Approximate values from a learned model for possibly hypothetical materials (not simulated directly).

When a t-HfO$_{2}$(001)/rhombohedral RhF$_{3}$(01$\bar{1}$2) junction is calculated with ML-r2SCAN+rVV10 with HSE06 band edges, the valence-band offset (film minus the substrate) is -0.47 eV.

When a hexagonal Na$_{3}$P(0001)/trigonal Te(10$\bar{1}$0) junction is calculated with ML-r2SCAN+rVV10 with HSE06 band edges, the valence-band offset (film minus the substrate) is -0.37 eV.

We ran ML-r2SCAN+rVV10 with HSE06 band edges on a cubic NbRuSb(110)/SiC(110) (F$\bar{4}$3m) junction and found that its valence-band offset (film minus the substrate) is 1.08 eV.

When an orthorhombic CaCl$_{2}$(010)/cubic C(110) junction, coincidence cell 2 is calculated with ML-r2SCAN+rVV10 with HSE06 band edges, the valence-band offset (film minus the substrate) is -1.36 eV.

When a kesterite-type Cu$_{2}$ZnSnS$_{4}$(100)/cubic InP(111)A junction, coincidence cell 2 is calculated with ML-r2SCAN+rVV10 with HSE06 band edges, the valence-band offset (film minus the substrate) is 0.26 eV.

When P42/mnm MgF2(100) on I41/amd GdVO4(110) is calculated with ML-r2SCAN+rVV10 with HSE06 band edges (remark: 4f levels left out), the valence-band offset (film minus the substrate) is -2.38 eV.

When P-3m1 La2O2S(0001) on R-3m RbTmS2(10-11), fit 3 is calculated with ML-r2SCAN+rVV10 with HSE06 band edges (remark: 4f levels left out), the valence-band offset (film minus the substrate) is -0.11 eV.

When an orthorhombic KCuO$_{2}$(010)/rhombohedral CsICl$_{2}$(01$\bar{1}$2) junction is calculated with ML-r2SCAN+rVV10 with HSE06 band edges, the valence-band offset (film minus the substrate) is 1.27 eV.

When a monoclinic ScAl$_{3}$N$_{4}$(010) [wurtzite (11-20)]/cubic C(111) junction is calculated with ML-r2SCAN+rVV10 with HSE06 band edges, the valence-band offset (film minus the substrate) is -1.49 eV.

We ran ML-r2SCAN+rVV10 with HSE06 band edges on an orthorhombic BaI$_{2}$(100)/hexagonal WSe$_{2}$(0001) junction and found that its valence-band offset (film minus the substrate) is -1.74 eV.

We ran ML-r2SCAN+rVV10 with HSE06 band edges on a hexagonal TlInS$_{2}$(0001)/hexagonal MoTe$_{2}$(0001) junction and found that its valence-band offset (film minus the substrate) is 0.75 eV.

We ran ML-r2SCAN+rVV10 with HSE06 band edges on a trigonal BaMg$_{2}$P$_{2}$(10$\bar{1}$1)/hexagonal ZnO(11$\bar{2}$0) junction and found that its valence-band offset (film minus the substrate) is 1.77 eV.

We ran ML-r2SCAN+rVV10 with HSE06 band edges on a rhombohedral Ba$_{3}$As$_{2}$O$_{8}$(0001)/β-Zr$_{2}$N$_{2}$S(0001) junction and found that its valence-band offset (film minus the substrate) is -2.41 eV.

We ran ML-r2SCAN+rVV10 with HSE06 band edges on an orthorhombic MoO$_{3}$(100)/tetragonal CdGeAs$_{2}$(101) junction and found that its valence-band offset (film minus the substrate) is -2.80 eV.

We ran ML-r2SCAN+rVV10 with HSE06 band edges on a cubic Li$_{2}$Te(111)/tetragonal BaAu$_{2}$O$_{4}$(100) junction and found that its valence-band offset (film minus the substrate) is 1.09 eV.

When an orthorhombic BaPdS$_{2}$(010)/chalcopyrite AgAlTe$_{2}$(110) junction is calculated with ML-r2SCAN+rVV10 with HSE06 band edges, the valence-band offset (film minus the substrate) is -0.56 eV.